These calculated values have been blurred a little, so none is exact

Formula  Symmetry  Case  Functional  Remark  Result
alpha-Al2O3  R-3c  Mg in place of one Al atom next to an Y atom occupying an Al site  approximate HSE06  -  transition level above valence band (+2/+1) 0.72 eV
silicon  -  one Zn atom in place of a host Si atom and the Cr_i defect on neighbouring sites  approximate HSE06  -  transition level for +1/0 relative to the VBM 0.06 eV
polar orthorhombic HfO2  -  fluorine substituting for oxygen paired with an oxygen vacancy  approximate HSE06  -  Fermi-level-dependent binding energy at the host's own trapped hole's level -0.47 eV
4H-SiC  -  Cl on the C sublattice as a nearest neighbour of the C monovacancy  approximate HSE06  -  transition level above valence band (+3/+2) 0.97 eV
TiO2  P42/mnm  Cl migration by the interstitial mechanism, rutile, charge -1  approximate r2SCAN  r2SCAN's barrier changed by +0.42 eV from the smaller supercell to the larger, so it may not be converged in the cell's size; In r2SCAN another form that isn't compact lies up to 0.5 eV below the one that the barrier counts from  activation energy for migration (in all three dimensions) 1.2 eV
MgO  Fm-3m  migration of interstitial chlorine, rock-salt, charge +1  approximate HSE06  -  rate-limiting migration barrier (in all three dimensions) 2.09 eV
zinc-blende CdTe  F-43m  V_Cd-V_Cd complex  approximate HSE06  v_Cd–v_Cd(0) can rearrange into a lower defect; the host may rearrange around v_Cd–v_Cd(0); v_Cd–v_Cd can rearrange into a lower defect  binding energy of the 0 complex 1.4 eV
beta-Ga2O3  C2/m  Li_Ga substitutional defect adjacent to substitutional Zn on the Ga site  approximate HSE06  -  association energy for Li_Ga(-1) + Zn_Ga(-1) → Li_Ga–Zn_Ga(-2) -0.46 eV
tetragonal SrTiO3  -  F_i in the +1 charge state  approximate HSE06  r2SCAN's barrier changed by +0.56 eV from the smaller supercell to the larger, so it may not be converged in the cell's size; At the highest saddle the closed shell isn't the lowest electronic state  kinetic barrier to long-range diffusion (in all three dimensions) 2.82 eV
alpha-quartz SiO2  P3221  Ge at a site normally held by Si with the F interstitial as its nearest neighbour  approximate HSE06  Ge_Si–F_i(+1) can rearrange into a lower defect; Ge_Si–F_i can rearrange into a lower defect  distance of the +1/0 level below the conduction band 6.61 eV
m-ZrO2  -  W_Zr substitution  approximate HSE06  -  +1/0 level, VBM-referenced 4.09 eV
wurtzite GaN  -  nearest-neighbour configuration of a vacant Ga site and the Cd_Ga substitutional defect  approximate HSE06  Cd_Ga–v_Ga(-4) may not be converged; Cd_Ga–v_Ga can rearrange into a lower defect  position of the -3/-4 level above the VBM 2.27 eV
bixbyite Y2O3  -  vacant O site adjacent to Hf substituting for Y  approximate HSE06  -  pair binding energy at total charge +3 -1.04 eV
wurtzite AlN  -  Y on Al's site next to Zn on Al's site  approximate HSE06  -  binding energy of the complex formed via Y_Al(0) + Zn_Al(0) → Y_Al–Zn_Al(0) 0.29 eV
hexagonal La2O3  -  nearest-neighbor pair of Zr at a La site and Ge substituting for La  approximate HSE06  the host may rearrange around Ge_La–Zr_La(+3)  ε(+3/+2) referenced to the valence band edge 0.49 eV
HfZrO4  Pc  Ga substituting for Hf adjacent to W at a site normally held by Hf, an ordered alloy  approximate HSE06  a level of Ga_Hf–W_Hf may be missing  ε(+1/0) referenced to the valence band edge 2.95 eV